Estimates for ideal, clean interfaces

compound  theory  remark  result
Hf5Te4(110) (I4/m)/zirconia(110) (P2_1/c)  ML-r2SCAN+rVV10  this method failed a lab check: work of separation  separation work 1.2 J m⁻²
Al(001) on LiTaO3(10−10) (lithium niobate structure)  ML-r2SCAN+rVV10  this method failed a lab check: a work of adhesion's change between two substrates  ideal work of separation (W_sep) 1.1 J m⁻²